Rough figures, taken from calculations and perturbed at random.

As for the MoSe2(0001)/Cu2O(111) heterojunction, the conduction band offset ΔE_c (positive if lower in the substrate) with approximate r2SCAN+rVV10 with HSE06 band edges comes out at about -1.39 eV.
With approximate r2SCAN, the dopant energy at the interface relative to that in bulk InP for Si incorporated on Al or In sites at the In0.5Al0.5As/InP(001) heterojunction interface (1.43×10¹⁴ per cm²) is -0.07 eV.
Entry for monolayer SnSe2 on CoSi2(110) (remark: the sheet didn't stay whole): approximate r2SCAN+rVV10 work of separation without relaxation = about 3.9 J/m2.
The approximate r2SCAN+rVV10 with HSE06 band edges value of the conduction band offset ΔE_c (positive if lower in the bottom layer) for an YOBr/WSeTe heterobilayer is about 0.70 eV.
For reference, the approximate r2SCAN (VASP, relaxed) change in n-type Schottky barrier height for the Sb dopant occupying Si site 2 in plane 2 of an amorphous Zr0.50Si0.50 contact to Si (1 Zr and 4 Si nearest neighbors, sample 2) is -0.31 eV.
Going by approximate r2SCAN, the charge-state transition level (0/2-) referenced to the VBM for a substitutional Mg impurity at the Al site next to interstitial H in theta-aluminum(III) oxide should be 3.86 eV.
With approximate r2SCAN+rVV10 with HSE06 band edges, the conduction band offset ΔE_c (positive if lower in the substrate) for the BaAgP(0001)/CaMg2As2(0001) heterojunction is about -0.1 eV.
